Estimates, from a fitted model

For each compound: ML-estimated fundamental band gap [eV]; ML-estimated shear modulus μ [GPa]
HgO0.01S0.99 = 1.93 13.5
BaGeSe4Tl2 = 1.75 12.3
Cs0.95K0.05YCdSe3 = 2.53 14.8
NaLaH2C2S4 = 3.34 13.3
TiClO0.25S0.75 = 1.38 19.9
Ba3MgMn2O10Si = 2.45 55
H2O2Pd = 2.04 23.4
Al0.03Ga0.97P = 2.27 54
ErCeSe3 (Pnma) = 1.12 30.9
Ag2BaSe4Si = 1.79 15.9
ordered Cs0.5K0.5PSe4 = 2.29 7.1
Ge0.5Pb0.5Se0.9S0.1 = 0.97 14.9
Si0.06Ge0.94O2 (No. 136) = 4.94 146
O4S4TiY4 = 0.98 45.7
AgS2Y = 2.59 22.5
O9Rb8Ta2 = 3.88 14.4
Hg0.0322Pb0.0138Ge0.945Sn0.009 = 0.50 37.9
Bi1.8In0.2Se3 = 0.61 17.9
AsCd4CsGa8Se15 = 2.17 19.1
CuNi0.95Zr0.05C4N4 = 2.59 10.9
CdS0.7Te0.3 = 1.82 16.8
Tb0.92Ca0.08MnO3 (No. 62) = 1.39 74
LaSe0.2S1.8 = 2.29 35.3
K9TlTe5 = 2.16 7.5